# Neural-network predictions for materials that may not exist

compound; symmetry; theory; remark; result
BiRh2Te3; Pm, No. 6; ML-DFT-r2SCAN; -; imaginary dielectric function ε2 (interband only) at 1.25 eV 22
Zr2PtIr; P-1, No. 2; ML-DFT-r2SCAN; -; imaginary dielectric function ε2 (interband only) at 1 eV 31
Y4Ni2SnGe4; C2/m, No. 12; ML-DFT-r2SCAN; -; optical absorption per unit volume of a small spherical particle in water between 400 and 700 nm 14 μm²/μm³
MnWVO6; P21, No. 4; ML-r2SCAN+U; -; min(E_non-FM) − EFM -2 meV per magnetic atom
Ca2Ir3Al3; Amm2, No. 38; ML-DFT-r2SCAN; -; (ρλ)_max (worst transport axis) 32 ×10⁻¹⁶ Ω m²
Y4GeC2; Cmcm, No. 63; ML-DFT-r2SCAN; -; maximum plasma frequency 2.4 eV
rhombohedral RbNdS2 (0001)/trigonal CaZn2P2 (0001); -; ML-r2SCAN+rVV10 with HSE06 band edges; 4f levels left out; band offset CBM(RbNdS2) − CBM(CaZn2P2) 2.5 eV
C4H16Cl6P2Sn; Pnnm, No. 58; ML-r2SCAN+rVV10; -; m*_DOS (electrons) 1.4 m0
Ba3Si4As6; P21/m, No. 11; ML-DFT-r2SCAN; -; ∂Eg/∂p -41 meV/GPa
MnSe3; I4/mmm, No. 139; ML-DFT-r2SCAN; -; negative of the ratio of the real to the imaginary part of the permittivity at 633 nm 0.2
Sr4Mg2Mn3O9; C2221, No. 20; ML-r2SCAN+U; -; maximum local magnetic moment 4 Bohr magnetons
Cs2Rb3Sr2Y2Bi2Cl21; P312; ML-DFT-HSE06; -; estimated Eg^dir 5.1 eV
LaY3V4O16; C222, No. 21; ML-DFT-r2SCAN; -; vibrational Helmholtz free energy at 600 K -41 meV per atom
Y9Sn2As6Au; P21/c, No. 14; ML-r2SCAN+rVV10; -; real part of the dielectric constant at a wavelength of 633 nm 7
WAg5; Cmmm, No. 65; ML-DFT-r2SCAN; -; imaginary dielectric function ε2 (interband only) at 3 eV 9
Sr6GaAu2; Immm, No. 71; ML-DFT-r2SCAN; -; D_calc 5.0 g/cm³
MgBeTe2; I-42d, No. 122; ML-r2SCAN+rVV10; -; theoretical minimum κL 0.54 W m-1 K-1
La4NiIn3; R3m; ML-DFT-r2SCAN; -; minimum unscreened plasma energy over polarizations 2.0 eV
Ag4Zn3F; Im-3m, No. 229; ML-DFT-r2SCAN; -; atomic volume 15 Å3/atom
KAu(SO4)2; P-1; ML-r2SCAN shifted to the HSE06 gap; -; maximum theoretical PV efficiency for a 0.5-micrometer-thick absorber (direct absorption only) 1 %
Ti3CuZn12; Cmce; ML-DFT-r2SCAN; -; maximum plasma frequency 3.6 eV
La3Pd3Pt2; P-62m, No. 189; ML-DFT-r2SCAN; -; maximum plasma frequency 3.3 eV
Sm4Re3Al5; P21, No. 4; ML-DFT-r2SCAN; -; real part of the dielectric constant at a wavelength of 633 nm 1
SrAu2Zn; Pnma, No. 62; ML-DFT-r2SCAN; -; formation enthalpy with spin-orbit coupling -0.6 eV per atom
tantalum oxyphosphate; P4/n, No. 85; ML-DFT-r2SCAN; -; K/G 1.07
Au9BiSb2; P2/m, No. 10; ML-DFT-r2SCAN; -; lowest plasmon energy 11 eV
SrFeTiO4; P4122, No. 91; ML-r2SCAN+U; -; energy separation to the next conduction band of the same spin 0.0 eV
La8As4Se3S; R-3m, No. 166; ML-r2SCAN+rVV10; -; visible light transmittance of a 10 nm film 66 %
HgZnO2; C2/m, No. 12; ML-DFT-r2SCAN; -; zero-point energy (ZPE) 51 meV per atom
Ca3W2O3N4; Cmc21, No. 36; ML-DFT-HSE06; -; optical polarizability 22 Å³ per formula unit
titanium monotelluride; P-6m2, No. 187; ML-DFT-r2SCAN; -; visible light transmittance of a 10 nm film 30 %
Sc2PdCo6; C2/m; ML-DFT-r2SCAN; -; imaginary dielectric function ε2 (interband only) at 0.75 eV 63